## Ag0.5K0.5NbO3/SrTiO3 heterostructure on a (001) PrScO3 substrate
an ML model of a dielectric-dependent hybrid + spin-orbit coupling results
remark: this method failed a lab check
VBO (K0.5Ag0.5NbO3 − SrTiO3): 0.07 eV

## tetragonal LiNi9Na2 [P4/mmm], (110) surface
ML-DFT-r2SCAN results
work function Φ: 3.39 eV

## tetragonal PdV4 [I4/m]
ML-DFT-r2SCAN results
ρ(300 K): 35.6 uOhm cm

## rhombohedral Ge3Se4 [R3m]
ML-DFT-r2SCAN results
G: 12.0 GPa

## a-Nb0.6Zr0.4O2.3/GaN heterojunction
ML-r2SCAN with hybrid band edges results
remark: a learned potential made the glass; this method failed a lab check
CBO (Nb0.6Zr0.4O2.3 − GaN): 0.90 eV

## amorphous Zr32Fe30Sr20P18 oxide
ML-r2SCAN+rVV10 results
remark: a learned potential made the glass
elastic modulus: 78 GPa

## cubic ZnAl2O4(111)/hexagonal InN(10-10)
ML-r2SCAN+rVV10 with HSE06 band edges results
VBO (ZnAl2O4 − InN): -1.60 eV

## Bi(0001)/ScPO4(100) interface
ML-r2SCAN+rVV10 with HSE06 band edges results
n-type SBH: 1.91 eV

## monoclinic Zr3Sr2O8 [C2/m], Zr self-interstitial (Zr_i)
ML-r2SCAN with HSE06 band edges results
remark: further charges may be stable
(0/-1) level relative to the valence band maximum: 5.18 eV

## CaSnAs2 [I-42d], O on As's site
ML-DFT-HSE06 results
remark: further charges may be stable
(+1/0) level relative to the valence band maximum: 0.48 eV

## BiAsO3 [P21/c]
ML-DFT-r2SCAN results
ion-clamped dielectric constant: 5.07

## Cs3K4Rb2Y3Nb6O24 [C2/m]
ML-DFT-r2SCAN results
effective mass of electrons: 1.07 m0

## monoclinic CdSr2PN [P2_1/m], (001) surface, from the bulk band edges
ML-DFT-HSE06 results
valence band maximum below the vacuum level: 2.59 eV

## hexagonal RuSr5Sb3 [P6_3/mcm], (11-20) surface
ML-r2SCAN+rVV10 results
work function Φ: 2.77 eV

## Ga0.5In0.5P/AlAs heterostructure on a (001) InP substrate
ML-HSE06 + spin-orbit coupling results
remark: this method failed a lab check
CBO (AlAs − In0.5Ga0.5P): 0.12 eV

## hexagonal Ca7H12I2 [P-6]
ML-DFT-HSE06 results
ion-clamped dielectric constant: 4.16

## trigonal V4Au2N3 [P-3m1]
ML-DFT-PBEsol results
G: 105 GPa

## rhombohedral Ge3Ir2Te3 [R-3]
ML-DFT-r2SCAN results
high-frequency dielectric constant ε∞ (r2SCAN): 15.5

## orthorhombic Sc2Si8P [Amm2]
ML-DFT-r2SCAN results
plasma energy: 3.67 eV

## triclinic In3AsSe6 [P-1], Sn replacing In (SnIn)
ML-DD-RSH-CAM results
remark: further charges may be stable
(0/-1) level relative to the valence band maximum: 1.23 eV

## crystalline TiVN2 in contact with a-Al2O3
ML-DFT-r2SCAN results
remark: a learned potential made the glass
work of separation with slabs frozen at the interface geometry: 1.15 J/m^2

## C14H6ScCuN2O8 [P21/c]
ML-DFT-HSE06 results
estimated band gap Eg: 3.38 eV

## orthorhombic Ca3P4 [Fdd2]
ML-r2SCAN+rVV10 results
direction-averaged phonon thermal conductivity of the isotopically pure crystal at 300 K from the Boltzmann transport equation with r2SCAN: 3.6 W/(m K)

## amorphous Ge32Sb43Se25 (at.%)
ML-r2SCAN+rVV10 results
remark: a learned potential made the glass
density ρ: 5.50 g/cc